Surrogate-model predictions

orthorhombic Cu2SnTe3(101)/trigonal nickel ditelluride (0001) interface by surrogate r2SCAN+rVV10 → work of separation 0.54 J m⁻²
tetragonal CuAu(001)/chalcopyrite magnesium germanium arsenide (001) interface by surrogate r2SCAN+rVV10 (remark: this method failed a lab check: work of separation) → work of separation 2.2 J m⁻²
Pm-3n Mo3Ga(111) on P-3m1 Zr5Te6(10-10) by surrogate r2SCAN+rVV10 → work of separation 2.71 J m⁻²
hexagonal palladium silicide (11-21)/monoclinic ditellurium pentoxide (001) interface by surrogate r2SCAN+rVV10 (remark: this method failed a lab check: work of separation) → work of separation 1.43 J m⁻²
Rh(001) on MgF2(100) (rutile structure) by surrogate r2SCAN+rVV10 (remark: this method failed a lab check: a work of adhesion's change between two substrates) → work of separation 0.56 J m⁻²
C15 ZrW2(110)/cubic SiGe(110) interface by surrogate r2SCAN+rVV10 (remark: this method failed a lab check: work of separation) → work of separation 4.39 J m⁻²
cubic ZrRh3(110)/cubic ruthenium monosilicide (110) interface by surrogate r2SCAN+rVV10 (remark: this method failed a lab check: work of separation) → work of separation 4.67 J m⁻²
orthorhombic platinum digermanide (101)/cubic hafnium nitride (100) interface by surrogate r2SCAN+rVV10 → work of separation 2.42 J m⁻²
orthorhombic yttrium monosilicide (111)/rhombohedral RbLuO2(0001) interface by surrogate r2SCAN+rVV10 (remark: this method failed a lab check: work of separation) → work of separation 0.3 J m⁻²
rhombohedral copper indium oxide (01-12)/zircon-type calcium chromate (110) interface by surrogate r2SCAN+rVV10 → work of separation 0.79 J m⁻²
C15 LuIr2(111)/orthorhombic zirconium monosilicide (010) interface by surrogate r2SCAN+rVV10 → work of separation 4.18 J m⁻²
bcc vanadium(100)/tetragonal molybdenum dioxide (100) interface by surrogate r2SCAN+rVV10 → work of separation 3.62 J m⁻²